README: all listed values are machine-learned estimates of what the stated method would give and should not be cited as calculations or measurements. Some random noise has been added.

At the ML-DFT (r2SCAN) level, the interfacial dopant segregation energy for the Al interstitial at the La2Ni3 (relaxed from COD 1540869)/Ge(110) interface (remark: an idealized interface) is -3.16 eV.
Next is the Na_i defect in the interfacial region of ZrC/Si(111) (remark: an idealized interface), where ML-DFT (r2SCAN) puts the best-site segregation energy (interface minus semiconductor interior) at -0.1 eV.
The segregation energy (energy change on moving the dopant from inside the semiconductor to its most stable interface site) obtained with ML-DFT (r2SCAN) for P on a host lattice site at the LaGe/Si(100) interface (remark: an idealized interface) is -1.8 eV.
Here the minimum segregation energy (interface minus semiconductor interior, at the most favourable site) for the Nb_i defect at the interface of Mo on SiGe(100) (remark: an idealized interface) is given by ML-DFT (r2SCAN) as -2.8 eV.
As for the Na interstitial at the interface between Cr and Si(111) (remark: an idealized interface), the dopant segregation energy (best interface site relative to the semiconductor interior, negative if the interface is preferred) with ML-DFT (r2SCAN) comes out at -0.8 eV.
Question: For an interface between LaGe and Si(111) containing Ru at an interstitial site (remark: an idealized interface), what is the interface segregation energy (referenced to the dopant inside the semiconductor, negative if the best interface site attracts it) in ML-DFT (r2SCAN)? Answer: -1.8 eV.
Here the interfacial dopant segregation energy for an extra Al atom between lattice sites at the interface between CrGe and Si(111) (remark: an idealized interface) is given by ML-DFT (r2SCAN) as -2.08 eV.
Within the ML-DFT (r2SCAN) approximation, the segregation energy (final minus initial energy as the dopant leaves the semiconductor interior for the best interface site) for the Cl_i defect at the boundary between Si(100) and a film of amorphous Hf0.5Zr0.5O1.45N0.36 (remark: an idealized interface; a learned potential made the glass) takes the value about -3.4 eV.
Going by ML-DFT (r2SCAN), the interfacial dopant segregation energy for the Sc interstitial at an interface site in the amorphous Al0.6Si0.4O1.7/Si(100) stack (remark: an idealized interface; a learned potential made the glass) should be about -2.0 eV.
The value we adopt for the ML-DFT (r2SCAN) dopant segregation energy (best interface site relative to the semiconductor interior, negative if the interface is preferred) of a substitutional Be atom at the Si(110) face beneath a layer of YPt2 (remark: an idealized interface) is about -1.8 eV.
